Machine-learning estimates, not calculations

rhombohedral Ba3Nb2O8 (0001)/trigonal TiS2 (0001); ML-r2SCAN+rVV10; interface separation energy: 0.36 J m-2
R-3m TlErS2(0001) on Fd-3m Ge(100); ML-r2SCAN+rVV10; interface separation energy: 0.42 J m-2
I41/amd YSi2(001) on R-3m TlBiS2(01-12); ML-r2SCAN+rVV10 (remark: this method failed a lab check: work of separation); interface separation energy: 0.82 J m-2
C49 ZrSi2 (010)/cubic CaS (100); ML-r2SCAN+rVV10 (remark: this method failed a lab check: work of separation); interface separation energy: 1.05 J m-2
monoclinic Ni5Ge3 (110)/orthorhombic FeP2 (010); ML-r2SCAN+rVV10 (remark: this method failed a lab check: work of separation); interface separation energy: 2.41 J m-2
cubic LaPt2 (100)/orthorhombic CoGe2 (111); ML-r2SCAN+rVV10; interface separation energy: 2.57 J m-2
hexagonal MoN (10-10)/tetragonal Mo2B (001); ML-r2SCAN+rVV10; interface separation energy: 5.18 J m-2
Pm-3m ScAl3(111) on Fm-3m MgO(100); ML-r2SCAN+rVV10 (remark: this method failed a lab check: work of separation); interface separation energy: 0.73 J m-2